# Output of a DFT surrogate for real and hypothetical materials (not simulated directly)

crystal & symmetry & system & functional & formation energy [eV] \\
\hline
SrSc$_2$Al$_2$Bi$_2$S$_{10}$ & P$\bar{3}$m1 & neutral sulfur vacancy (V$_{\mathrm{S}}$), S-rich & ML-r2SCAN+D4 & 2.21 \\
Sm$_2$RuAsO$_6$ & C2/m & neutral samarium vacancy (V$_{\mathrm{Sm}}$), Sm-rich & ML-r²SCAN & 8.01 \\
SnO (tin monoxide) & Pnma & neutral tin vacancy (V$_{\mathrm{Sn}}$), Sn-rich & ML-r2SCAN+rVV10 & 2.81 \\
Mg2CrIr5B2 & P4/mbm & neutral Mg vacancy, Mg-rich & ML-r²SCAN & 3.17 \\
Y3Ge2N & R-3m & neutral Y vacancy, Y-rich & ML-r2SCAN+rVV10 & 3.61 \\
Sr$_6$Mg$_4$Ir$_{15}$S$_{40}$ & Pc & neutral strontium vacancy (V$_{\mathrm{Sr}}$), Sr-rich & ML-r²SCAN & 5.81 \\
Hf3MnGa5 & P-62m & neutral Mn vacancy, Mn-rich & ML-r²SCAN & 0.85 \\
Mg$_2$Tm$_2$Se$_5$ & P$\bar{3}$m1 & neutral selenium vacancy (V$_{\mathrm{Se}}$), Se-rich & ML-r2SCAN+rVV10 & 4.35 \\
Ti2MoSi2N6 & P63/mmc & neutral N vacancy, N-rich & ML-r²SCAN & 3.16 \\
RuAl$_5$ & P6$_3$22 & neutral ruthenium vacancy (V$_{\mathrm{Ru}}$), Ru-rich & ML-r²SCAN & 3.82 \\
AuPO$_4$ (gold(III) phosphate) & I$\bar{4}$ & neutral gold vacancy (V$_{\mathrm{Au}}$), Au-rich & ML-r²SCAN & 5.31 \\
HfTiGe & P4/nmm & neutral hafnium vacancy (V$_{\mathrm{Hf}}$), Hf-rich & ML-r²SCAN & 3.51 \\
Ba$_4$Al$_2$Si$_2$O$_{11}$ & C2 & neutral barium vacancy (V$_{\mathrm{Ba}}$), Ba-rich & ML-r²SCAN & 9.22 \\
Mo$_3$O$_8$ & Cmmm & neutral oxygen vacancy (V$_{\mathrm{O}}$), O-rich & ML-r²SCAN & 3.43 \\
K$_3$AcU$_2$O$_9$ & P$\bar{3}$m1 & neutral oxygen vacancy (V$_{\mathrm{O}}$), O-rich & ML-r²SCAN & 4.38 \\
NaLiScCrTe$_4$ & I4$_1$/amd & neutral lithium vacancy (V$_{\mathrm{Li}}$), Li-rich & ML-r²SCAN & 1.89 \\